Neural-network predictions for real and hypothetical materials

compound	symmetry	functional	B_0 [GPa]
GaNa₃O₅Si	R3m, No. 160	ML-DFT (r2SCAN)	86